Rough figures, taken from calculations and perturbed at random

approximate HSE06 predicts that a complex of nitrogen replacing an oxygen atom and a vacancy on the oxygen site in baddeleyite-type HfO2 (remark: at or just beyond a band edge in HSE06) has a -2/-3 thermodynamic level (from VBM) of 6.02 eV.